Yes — the room-temperature ML-estimated polycrystalline bulk modulus of Ag3Mg2NbO6 is 122 gigapascals.